Estimates, from a fitted model

Columns: ML-estimated elastic constant C33 [GPa]; ML-estimated Debye temperature θ_D [K]; ML-estimated volume per atom [Å³]
Ce0.03Zr0.97O2: 260 560 11.5
TiSiO4: 350 730 10.8
Sc0.1In0.9N: 220 400 15.2
MgP2: 90 410 22
CeTlSe2: 64 170 31
Bi0.7Sn0.3: 63 130 32
Tb9Co3ReGe8: 160 300 21